According to ML-r2SCAN+U, TbCrWO6 (P-31c) has an effective electron mass in the c direction of 2.28 m0.
At the ML-r2SCAN+U level, ZnVMoO4 (C2/c) shows an effective electron mass in the c direction of 3.1 m0.
According to ML-r2SCAN+U+rVV10, Cd2MnCl6 (P-31m) has an effective electron mass in the c direction of 0.48 m0.
At the ML-r²SCAN level, Bi2WS6 (Aea2) shows an effective electron mass in the c direction of 1.23 m0.
According to ML-r²SCAN, FrKCeF6 (C222_1) has an effective electron mass in the c direction of 48 m0.
According to ML-r2SCAN+rVV10, ordered Mo0.25W0.75Se0.5S1.5 (P-1) has an effective electron mass in the c direction of 1.16 m0.
At the ML-r²SCAN level, MnSc5Nb6O24 (P-1) shows an effective electron mass in the c direction of 10.9 m0.
According to ML-r2SCAN+U, FeSiMoO6 (P4_2nm) has an effective electron mass in the c direction of 7.0 m0.